nickel(II) metavanadate (NiV2O6) (space group Pbcn, No. 60), (1 0 0) facet by ML-r2SCAN+U → predicted surface band gap 1.7 eV
leiteite zinc metaarsenite, (0 1 0) facet by ML-r2SCAN+U → predicted surface band gap 3.9 eV
MgZn4Se5 (space group P3m1, No. 156), (01-14) facet by ML-r2SCAN → predicted surface band gap 1.9 eV
MgZn2Se2S (space group I-42d, No. 122), (0 0 1) facet by ML-r2SCAN+rVV10 → predicted surface band gap 2.5 eV
AlAsSe3 (space group C2/m, No. 12), (0 0 1) facet by ML-r2SCAN+rVV10 → predicted surface band gap 1.1 eV
Cs3Sc2I9 (space group R-3c, No. 167), (01-12) facet by ML-r2SCAN+rVV10 → predicted surface band gap 2.4 eV
ZnIF (space group P21/c, No. 14), (1 0 0) facet by ML-r2SCAN → predicted surface band gap 3.2 eV
calcium zirconium selenide (CaZrSe3) (space group Pnma, No. 62), (1 0 1) facet by ML-r2SCAN+rVV10 → predicted surface band gap 0.4 eV
C24H24I6N12O2 (space group P-1, No. 2), (0 1 -1) facet by ML-r2SCAN+rVV10 → predicted surface band gap 1.1 eV
K4SeO5 (space group C2/c, No. 15), (1 0 0) facet by ML-r2SCAN → predicted surface band gap 2.3 eV
Zn2Cu(PO4)2 (space group C2/m, No. 12), (3 1 0) facet by ML-r2SCAN → predicted surface band gap 1.2 eV
BaV(SO4)2 (space group C2/m, No. 12), (1 0 0) facet by ML-r2SCAN+U → predicted surface band gap 2.5 eV